Si(111)/NbRh interface by ML-r²SCAN → specific interface energy γ_i -0.69 J/m^2
film of tetragonal GeO2(100) on trigonal BaMg2P2(0001) by ML-r2SCAN+rVV10 (remark: this method failed a lab check) → ideal work of separation (W_sep) 0.77 J/m^2
La2O3 [Pnma, no. 62], Li in an interstitial position, in the growth regime where the defect forms most readily by ML-r2SCAN with HSE06 band edges (remark: further charges may be stable) → defect formation energy with E_F halfway between the VBM and CBM -0.81 eV
film of CaF2-type NiSi2(110) on cubic TiN(100) by ML-r2SCAN+rVV10 (remark: this method failed a lab check) → ideal work of separation (W_sep) 1.34 J/m^2
Ga2Te3 [Cc, no. 9], As atom occupying a Te lattice site, in the growth regime where the defect forms most readily by ML-r2SCAN+rVV10 with HSE06 band edges (remark: further charges may be stable) → defect formation energy with E_F halfway between the VBM and CBM 0.26 eV
hexagonal SrTa4O11(10-12)/cubic Xe(100) by ML-r2SCAN+rVV10 with HSE06 band edges → valence band offset E_v(SrTa4O11) − E_v(Xe) 0.64 eV
Ga5HfLaO17Y4 [R3, no. 146] by ML-r²SCAN → bulk modulus K 184 GPa
LaYGa4GePd [R-3] by ML-r²SCAN → shear modulus 41.3 GPa
CaHf2O11SiTi2 [Cm, no. 8] by ML-r²SCAN (remark: without LO-TO splitting) → top zone-centre optical mode 941 cm-1
non-crystalline Si0.56La0.4P0.04O1.82 by ML-r2SCAN+rVV10 (remark: a learned potential made the glass) → Young's modulus E 72 GPa
non-crystalline AlSiOxNy (Al:Si = 53:47, O:N = 94:6) by an ML model of a learned potential → ρ 2.59 g/cm³
HgHfO3 [Pnma] by ML-r²SCAN → ε_elec from r2SCAN 5.78
MnRh5S8 [F-43m, no. 216], Mn-site vacancy, in the growth regime where the defect forms most readily by ML-r2SCAN with HSE06 band edges (remark: further charges may be stable) → defect formation energy with E_F halfway between the VBM and CBM 0.71 eV
TiN(001) on ZrO2-ended BaZrO3(001) (cubic perovskite structure) by ML-r2SCAN+rVV10 with HSE06 band edges → E_c − E_F at the interface 0.72 eV
1T-TaSe2/single-layer ZrS3 contact by ML-r2SCAN+rVV10 with HSE06 band edges (remark: this method failed a lab check) → E_c − E_F at the interface 0.42 eV
non-crystalline Ge0.16Sb0.05Te0.62Se0.17 by ML-r2SCAN+D3 (remark: a learned potential made the glass) → formation energy per atom (ΔE_f) 0.02 eV/atom
Al4Au2GaGe3Ta5 [I4/mcm, no. 140], (112)-oriented surface by ML-r²SCAN → surface energy γ 1.59 J/m^2
amorphous SiO2/HfO2 with an oxide layer of 50% Mo and 50% U by ML-r²SCAN (remark: a learned potential made the glass; this method failed a lab check; the HfO2 is largely crystalline) → threshold voltage shift ΔV_th -0.249 V
Ba3In2Sb4 [C2/c, no. 15] by ML-r2SCAN and r2SCAN+rVV10 → ε_∞ 11.0
CoNa6S4 [C2/m, no. 12] by ML-r²SCAN → predicted energy gap 1.59 eV
film of hexagonal SrIn2P2(0001) on rhombohedral AlF3(0001) by ML-r2SCAN+rVV10 (remark: this method failed a lab check) → ideal work of separation (W_sep) 0.84 J/m^2
hexagonal WC(10-10)/tetragonal BaTiO3(100) stack by ML-r2SCAN+rVV10 with HSE06 band edges (remark: this method failed a lab check) → E_c − E_F at the interface 1.19 eV
OsPSc [F-43m, no. 216], (111)-oriented surface by ML-r²SCAN → surface energy γ 1.12 J/m^2
MgCd3Se4 [I-42m] by ML-HSEsol → low-frequency dielectric constant 8.6
Hf2Si2Zn [C2/m, no. 12], Zn hopping between interstitial positions, path: the easiest by ML-r2SCAN on a learned potential's paths → diffusion energy barrier 0.47 eV
Ga2Mg7N2Zr3 [Pmm2, no. 25], (010)-oriented surface by ML-r²SCAN → electron work function 3.34 eV
C [P6_3/mmc, no. 194], dilute-limit Cu incorporation by ML-r2SCAN+rVV10 → enthalpy of dissolution of the solute from its elemental form 6.87 eV
film of cubic CaO(100) on rhombohedral GeSb2Te4(0001) by ML-r2SCAN+rVV10 (remark: this method failed a lab check) → ideal work of separation (W_sep) 0.34 J/m^2
non-crystalline In0.17Se0.13S0.7 by ML-r2SCAN+rVV10 (remark: a learned potential made the glass) → ρ 3.27 g/cm³
B4FLiO6 [P-1, no. 2] by ML-r2SCAN+rVV10 (remark: without LO-TO splitting) → top zone-centre optical mode 1510 cm-1
CdMgSeTe [P1, no. 1] by ML-HSE06+D3 → ΔE_f -0.89 eV/atom
non-crystalline Ge0.11Se0.33S0.56 by ML-r2SCAN+rVV10 (remark: a learned potential made the glass) → Young's modulus E 10.9 GPa